| Formula | Space group | Case | Functional | Remark | Result |
|---|---|---|---|---|---|
| K2In3C2N(001) | C2, No. 5 | - | ML-r2SCAN+rVV10 | - | surface energy σ 0.32 J/m2 |
| Mn in Ni at 450 K | - | - | ML-r²SCAN | - | free energy of grain boundary segregation -0.22 eV |
| amorphous SiO2-Y2O3-Sc2O3 (22 mol% Y2O3 and 3.8 mol% Sc2O3, balance SiO2) | - | - | an ML model of a learned potential | - | dens. 3.41 g/cm^3 |
| Ti2Cr2Fe3 | C2/m | Ti and Cr on each other's sites, charge: 0 | ML-r²SCAN | - | swap energy ΔE_swap for two nearby atoms -0.03 eV |
| Bi | R-3m | dilute Ni solute | ML-r2SCAN+rVV10 | - | solution energy referenced to the solute's elemental chemical potential 1.80 eV |
| In6Ga6SbAs11 | P2221, No. 17 | - | ML-HSE06 | - | predicted VBM–CBM gap 0.61 eV |
| O in Au at 750 K | - | - | ML-r²SCAN | - | free energy of grain boundary segregation -0.35 eV |
| Pd2Si(11−21) with a V(110) overlayer | - | - | ML-r2SCAN+rVV10 | this method failed a lab check | reversible work per unit area to separate the interface into two free surfaces 4.17 J/m2 |
| Hg2Mn(OH)6 | P21/c, No. 14 | - | ML-r2SCAN+U | - | shear modulus of elasticity 14.4 GPa |
| interface of In0.3125Al0.6875N with In0.125Al0.25Ga0.625N, coherently strained to (10−10)-oriented GaN | - | - | ML-HSE06 + spin-orbit coupling | this method failed a lab check | conduction band discontinuity ΔE_c (positive if higher in In0.125Al0.25Ga0.625N) 0.10 eV |
| amorphous Sb45Nb23S22Se10 | - | - | ML-r2SCAN with HSE06's shift | a learned potential made the glass; this method failed a lab check | predicted E_g (Tauc) 1.07 eV |
| K5Sn2Te2 | Cmce, No. 64 | - | ML-r2SCAN+rVV10 | - | hole effective mass m_h* 2.44 m0 |